Neural-network predictions:

Compound & Space group & Method & Shear modulus [GPa] \\
\hline
ordered MgZr1.5Ti0.5C & R3m & ML-r2SCAN meta-GGA & 51 \\
Cs3CaI2Cl5 & P21/m & ML-r2SCAN meta-GGA & 5 \\